Machine-learning estimates, not calculations

According to ML-DFT-HSE06, the scandium-tungsten pair (Sc_Hf–W_Hf) in ferroelectric orthorhombic HfO2 (remark: shallow levels aren't counted) has a transition level ε(0/+1) measured from the VBM of 3.18 eV. At the ML-predicted DFT-HSE06 level, the gallium-vacancy pair (Ga_La–v_La) in hexagonal La2O3 in P-3m1, No. 164 (remark: shallow levels aren't counted) shows a transition level ε(-1/0) measured from the VBM of 1.13 eV. At the estimated DFT-HSE06 level, C on O's site next to Ga on N's site in Si2N2O in Cmc21 (remark: shallow levels aren't counted) shows a transition level ε(-4/-3) measured from the VBM of 5.9 eV. According to ML-predicted DFT-HSE06, N on O's site next to P on Hf's site in HfZrO4 in Pc (an ordered alloy) (remark: shallow levels aren't counted) has a transition level ε(-2/0) measured from the VBM of 4.59 eV. According to ML-predicted DFT-HSE06, the germanium-sulfur pair (Ge_C–S_C) in 4H-CSi in P6_3mc, No. 186 (remark: shallow levels aren't counted) has a transition level ε(0/+1) measured from the VBM of 2.77 eV. At the ML-predicted DFT-HSE06 level, the germanium-phosphorus pair (Ge_Hf–P_Si) in HfO4Si in I4_1/amd, No. 141 (remark: shallow levels aren't counted) shows a transition level ε(-3/-1) measured from the VBM of 6.1 eV. According to ML-DFT-HSE06, Ca on Ga's site next to a vacancy of Ga in zinc-blende GaP in F-43m (remark: shallow levels aren't counted) has a transition level ε(-3/-2) measured from the VBM of 1.25 eV. At the ML-estimated DFT-HSE06 level, the indium-tin pair (In_C–Sn_C) in diamond (C) (remark: shallow levels aren't counted) shows a transition level ε(+1/+2) measured from the VBM of 0.03 eV. At the ML-estimated DFT-HSE06 level, the carbon-magnesium pair (C_F–Mg_Ca) in cubic CaF2 (remark: shallow levels aren't counted) shows a transition level ε(+3/+5) measured from the VBM of 3.36 eV. At the ML-DFT-HSE06 level, the manganese-manganese pair (Mn_Al–Mn_Al) in wurtzite AlN in P6_3mc, No. 186 (remark: shallow levels aren't counted) shows a transition level ε(+1/+2) measured from the VBM of 0.77 eV. At the surrogate DFT-HSE06 level, B on Si's site next to Ca on Si's site in alpha-quartz SiO2 in P3221 (remark: shallow levels aren't counted) shows a transition level ε(0/+1) measured from the VBM of 0.85 eV. At the estimated DFT-HSE06 level, the sulfur-strontium pair (S_O–Sr_Ti) in anatase (O2Ti) (remark: shallow levels aren't counted) shows a transition level ε(+2/+4) measured from the VBM of 1.96 eV.